# Neural-network predictions

formula & space group & functional & estimated band gap [eV] \\
\hline
SnGaRh2Ba & P4/nmm, no. 129 & ML-HSE06 & 0.00 \\
ZrInCuSeS2 & Cmcm, no. 63 & ML-HSE06+D3 & 0.88 \\
Ba2KSbTe & Pnma, no. 62 & ML-HSE06+D3 & 1.61 \\
UZnAsBi & R-3m, no. 166 & ML-HSE06 & 0.00 \\